Learned estimates of DFT results for real and hypothetical materials

- interface between Hf₃Si₂ and 4H-SiC(0001̄): ML-r2SCAN interface energy 1.85 J/m²
- interface between BeCu and InAlP₂(110): ML-r2SCAN interface energy 1.19 J/m²
- interface between Hf₂Ga₃ and AlGaAs₂(110): ML-r2SCAN interface energy 0.92 J/m²
- Pt3Zn on SiGe(110): ML-r2SCAN interface energy -1.37 J/m²